Estimates for ideal, clean interfaces

- Ba(110)/Mg-terminated KMgF₃(001) stack: surrogate r2SCAN+rVV10 (remark: this method failed a lab check: a work of adhesion's change between two substrates) work of separation 0.53 J/m²
- cubic HoTe(100)/tetragonal Ta₂B(211) interface: surrogate r2SCAN+rVV10 work of separation 2.21 J/m²
- Pb(111)/LaOCl(001) stack: surrogate r2SCAN+rVV10 (remark: this method failed a lab check: a work of adhesion's change between two substrates) work of separation 0.29 J/m²
- P63/mmc Dy(10-11) on Fm-3m CaTe(100): surrogate r2SCAN+rVV10 (remark: this method failed a lab check: work of separation) work of separation 0.93 J/m²
- hexagonal Ti₂AlC(0001)/cubic FeRh(110) interface: surrogate r2SCAN+rVV10 work of separation 4.38 J/m²
- face-centered cubic Pt(110)/tetragonal CuAu(001) interface: surrogate r2SCAN+rVV10 work of separation 4.1 J/m²
- cubic NaF(100)/tetragonal PrOBr(001) interface: surrogate r2SCAN+rVV10 work of separation 0.19 J/m²
- AgMg(110)/Li₂O(111) stack: surrogate r2SCAN+rVV10 (remark: this method failed a lab check: a work of adhesion's change between two substrates) work of separation 0.55 J/m²
- hexagonal Nb₃Se₄(11-20)/hexagonal InN(10-10) interface: surrogate r2SCAN+rVV10 (remark: this method failed a lab check: work of separation) work of separation 1.33 J/m²
- Au(001)/Sc-terminated ScB₂(11−21) stack: surrogate r2SCAN+rVV10 (remark: this method has passed no lab check, and failed one on pairs that react) work of separation 2.73 J/m²
- rhombohedral Sb(0001)/tetragonal PdHg(110) interface: surrogate r2SCAN+rVV10 work of separation 1.08 J/m²
- orthorhombic ScGe(001)/monoclinic Nb₆C₅(110) interface: surrogate r2SCAN+rVV10 work of separation 2.94 J/m²
- orthorhombic NiSi(011)/D0a Cu₃Al(100) interface: surrogate r2SCAN+rVV10 work of separation 2.83 J/m²
- bct In(101)/rhombohedral MgCN₂(11-20) interface: surrogate r2SCAN+rVV10 (remark: this method failed a lab check: work of separation) work of separation 0.41 J/m²
- tetragonal Zr₂Ni(110)/cubic LaZn(110) interface: surrogate r2SCAN+rVV10 work of separation 2.46 J/m²
- CsCl-type TiRe(110)/cubic Rb₂TeCl₆(110) interface: surrogate r2SCAN+rVV10 (remark: this method failed a lab check: work of separation) work of separation 1.79 J/m²
- cubic KMgF₃(110)/tetragonal Cu₂WS₄(001) interface: surrogate r2SCAN+rVV10 work of separation 0.23 J/m²
- Im-3m Fe(100) on Cmcm DyCl3(010): surrogate r2SCAN+rVV10 (remark: this method failed a lab check: work of separation) work of separation 0.68 J/m²
- trigonal HfTe₂(0001)/chalcopyrite CuBS₂(110) interface: surrogate r2SCAN+rVV10 (remark: this method failed a lab check: work of separation) work of separation 0.32 J/m²
- orthorhombic Ag₂GeS₃(100)/rhombohedral SrZrN₂(10-14) interface: surrogate r2SCAN+rVV10 work of separation 0.87 J/m²
- Nowotny–Juza LiZnP(110)/orthorhombic Sr₃GeO(100) interface: surrogate r2SCAN+rVV10 work of separation 0.95 J/m²
- trigonal MgO₂H₂(0001)/monoclinic Nb₂O₅(100) interface: surrogate r2SCAN+rVV10 work of separation 0.49 J/m²
- tetragonal Bi₂O₂Se(103)/cubic PbS(110) interface: surrogate r2SCAN+rVV10 work of separation 0.61 J/m²
- rhombohedral Y₆WO₁₂(01-12)/orthorhombic ZnSiN₂(100) interface: surrogate r2SCAN+rVV10 work of separation 1.9 J/m²